crystal; symmetry; system; method; CBM effective mass [m₀]
Ag2Cl6Nb; Pmn2_1; -; ML-r2SCAN; 4.2
HfTeMoO8; C2; -; ML-r2SCAN; 1.26
O4SnSr3; Pa-3; -; ML-r2SCAN; 1.13
H7Rb3Te; C2/m; -; ML-r2SCAN; 0.75
FHfN2Y; P-3m1; -; ML-r2SCAN; 0.55
Co2O6PdRh; R3; -; ML-r²SCAN+U; 2.38
F13K5Ti2; C2/m; -; ML-r2SCAN; 36
F7PbSb; P2_1/c; -; ML-r2SCAN; 1.11
AsBeSbSi; I2_12_12_1; -; ML-r2SCAN; 0.33
Br5NaSrTl2; Cmc2_1; -; ML-r²SCAN+rVV10; 0.67
CsFHI; Ima2; -; ML-r2SCAN; 0.38
H4K6S; P4/mbm; -; ML-r²SCAN+rVV10; 0.90
CsKZrS3; C2/c; -; ML-r²SCAN+rVV10; 1.32
C8H8Cu2N8; P21/c; -; ML-r²SCAN+rVV10; 4.9
Co2O6ScZn; R-3; -; ML-r2SCAN; 5.9
CdCl3K; Pnma; -; ML-r²SCAN+rVV10; 0.46
BrF6K3Re; P4/mbm; -; ML-r2SCAN; 28
F2OSe; P2_1; -; ML-r²SCAN+rVV10; 2.23
CoF6GaTl; C2; -; ML-r²SCAN+U+rVV10; 10.9
S3Sb6Sr8Te2; I-42d; carriers: both; ML-HSE06 with spin-orbit coupling where it matters; 0.34
MnNi2O6Ti; C222_1; -; ML-r²SCAN+U; 2.45
Sr2UMoO6; R3; -; ML-r²SCAN+U; 4.5
IO6Pa; R-3; -; ML-r2SCAN; 1.31
KS2Tl; I4/mcm; -; ML-r²SCAN+rVV10; 0.37
Ba3LaIrO6; R-3c; -; ML-r2SCAN; 1.52
LaO4Pa; C222; -; ML-HSE06 with spin-orbit coupling where it matters, over all directions; 5.5
C24Fe4Fr7KN24Rb4; Fdd2; -; ML-r2SCAN; 20.5
AgCrS3Sr; P2/m; -; ML-r²SCAN+rVV10; 1.44
Ag2BaSe2; P-3m1; carriers: electrons; ML-HSE06 with spin-orbit coupling where it matters, over all directions; 0.175
Ca4Ni3P12PtSe8; P21/m; -; ML-r2SCAN; 0.88
Ag3Al3O8Ti; R-3m; -; ML-r²SCAN+U; 0.75
BaCdO5Tm2; Pnma; -; ML-r2SCAN; 0.57